# Properties predicted by machine learning for real and hypothetical materials (not calculations)

[ML-r²SCAN with hybrid band edges] a-Hf₀.₆Mg₀.₄O₁.₆/Ge gate stack (remark: a learned potential made the glass; this method failed a lab check): electron barrier = 2.86 eV
[ML-r²SCAN with hybrid band edges] amorphous Hf0.7Ta0.3O1.31N0.56 on 4H-SiC (remark: a learned potential made the glass; this method failed a lab check): electron barrier = -0.11 eV
[ML-r²SCAN with hybrid band edges] a-Ti₀.₉P₀.₁O₂.₀₅/WSe₂ monolayer gate stack (remark: a learned potential made the glass; this method failed a lab check): electron barrier = -0.32 eV
[ML-r²SCAN with hybrid band edges] a-Ti₀.₉Ta₀.₁O₂.₀₅/4H-SiC gate stack (remark: a learned potential made the glass; this method failed a lab check): electron barrier = -0.34 eV
[ML-r²SCAN with hybrid band edges] amorphous Hf0.8Ga0.2O1.9 on SiGe (remark: a learned potential made the glass; this method failed a lab check): electron barrier = 1.82 eV
[ML-r²SCAN with hybrid band edges] a-La₀.₆Si₀.₄O₁.₄₆N₀.₁₆/MoS₂ monolayer gate stack (remark: a learned potential made the glass; this method failed a lab check): electron barrier = 3.39 eV
[ML-r²SCAN with hybrid band edges] amorphous Be0.5Tb0.5O1.71N0.19 on SiGe (remark: a learned potential made the glass; this method failed a lab check; 4f levels left out): electron barrier = 2.07 eV
[ML-r²SCAN with hybrid band edges] a-Ti₀.₇Zr₀.₃O₂/WSe₂ monolayer gate stack (remark: a learned potential made the glass; this method failed a lab check): electron barrier = -0.08 eV
[ML-r²SCAN with hybrid band edges] a-Pb₀.₈Ti₀.₂O₂/4H-SiC gate stack (remark: a learned potential made the glass; this method failed a lab check): electron barrier = -0.59 eV
[ML-r²SCAN with hybrid band edges] amorphous Ga0.6Al0.4O1.5 on GaN (remark: a learned potential made the glass; this method failed a lab check): electron barrier = 1.08 eV
[ML-r²SCAN with hybrid band edges] a-Be₀.₉Ge₀.₁O₁.₁/GaN gate stack (remark: a learned potential made the glass; this method failed a lab check): electron barrier = 2.59 eV
[ML-r²SCAN with hybrid band edges] amorphous Ba2Nb2O7 on GaN (remark: a learned potential made the glass; this method failed a lab check): electron barrier = 1.63 eV
[ML-r²SCAN with hybrid band edges] amorphous Dy2O3 on 3C-SiC (remark: a learned potential made the glass; this method failed a lab check; 4f levels left out): electron barrier = 2.60 eV
[ML-r²SCAN with hybrid band edges] amorphous Ta0.6La0.4O2.1 on GaN (remark: a learned potential made the glass; this method failed a lab check): electron barrier = 1.69 eV
[ML-r²SCAN with hybrid band edges] amorphous Ba0.5Si0.5O1.29N0.14 on 4H-SiC (remark: a learned potential made the glass; this method failed a lab check): electron barrier = 1.31 eV
[ML-r²SCAN with hybrid band edges] amorphous Pr0.9Zr0.1O0.94N0.4 on GaN (remark: a learned potential made the glass; this method failed a lab check; 4f levels left out): electron barrier = 0.63 eV